These calculated values have been blurred a little, so none is exact

monoclinic HfO2 (P21/c), C on O's site next to C on O's site by approximate HSE06 (remark: C_O–C_O(+6) may not be converged; C_O–C_O(+4) has rearranged away from the named sites; a level of C_O–C_O may be missing) => E(+6/+4) − E_VBM 2.34 eV